ML-r2SCAN predicts that intermetallic CaLa2Ga3 (space group #123) has an imaginary part of the interband dielectric function at 2 eV of 25.
ML-r2SCAN gives the barium indium germanide Ba2InGe2 (space group #12) an imaginary part of the interband dielectric function at 2 eV of 15.
ML-r2SCAN gives the zirconium niobium silicide ZrNbSi (space group #129) an imaginary part of the interband dielectric function at 2 eV of 22.
ML-r2SCAN predicts that Zn8SnBi2 (space group C2/m) has an imaginary part of the interband dielectric function at 2 eV of 27.
ML-r2SCAN predicts that Hf2Zr2S3 (space group C2/m) has an imaginary part of the interband dielectric function at 2 eV of 18.
ML-r2SCAN predicts that Al2Ga3Ge5La4Sr2 (space group #63) has an imaginary part of the interband dielectric function at 2 eV of 18.
ML-r2SCAN predicts that intermetallic SrMg2Sc3Al6 (space group #129) has an imaginary part of the interband dielectric function at 2 eV of 25.
ML-r2SCAN gives Mg4Zn2SiNi5GePt2 (space group P4mm) an imaginary part of the interband dielectric function at 2 eV of 13.
ML-r2SCAN predicts that Sr2CuAg2 (space group C2/m) has an imaginary part of the interband dielectric function at 2 eV of 10.
ML-r2SCAN gives intermetallic Cu5Be2 (space group #12) an imaginary part of the interband dielectric function at 2 eV of 3.8.
ML-r2SCAN gives the yttrium rhodium gallium phosphide YRh6GaP3 (space group #164) an imaginary part of the interband dielectric function at 2 eV of 21.
ML-r2SCAN predicts that intermetallic Ba2Ag3Ga4Fe (space group #115) has an imaginary part of the interband dielectric function at 2 eV of 15.
ML-r2SCAN gives SrIrAg2In (space group Imm2) an imaginary part of the interband dielectric function at 2 eV of 15.
ML-r2SCAN predicts that Fe6Co2Ni10PdC5 (space group R-3m) has an imaginary part of the interband dielectric function at 2 eV of 19.
ML-r2SCAN predicts that CRu2Si2Y2 (space group #12) has an imaginary part of the interband dielectric function at 2 eV of 15.
ML-r2SCAN gives La8Al2Ge (space group C2/m) an imaginary part of the interband dielectric function at 2 eV of 24.
ML-r2SCAN gives the lanthanum chromium carbide LaCr2C2 (space group #139) an imaginary part of the interband dielectric function at 2 eV of 17.
ML-r2SCAN predicts that intermetallic Y2Ru2Ag (space group #71) has an imaginary part of the interband dielectric function at 2 eV of 23.
ML-r2SCAN+rVV10 predicts that GeIn2Np6Se3 (space group #12) has an imaginary part of the interband dielectric function at 2 eV of 12.
ML-r2SCAN predicts that VNi5Pd2Pt3 (space group C2/c) has an imaginary part of the interband dielectric function at 2 eV of 28.
ML-r2SCAN predicts that the scandium bismuth molybdenum nitride Sc3Bi4Mo3N2 (space group #129) has an imaginary part of the interband dielectric function at 2 eV of 22.
ML-r2SCAN gives the cobalt aluminum germanide CoAlGe (space group #62) an imaginary part of the interband dielectric function at 2 eV of 14.
ML-r2SCAN gives intermetallic Ba3CaRh3 (space group #36) an imaginary part of the interband dielectric function at 2 eV of 16.
ML-r2SCAN gives intermetallic SmMn6Sn6 (space group #191) an imaginary part of the interband dielectric function at 2 eV of 20.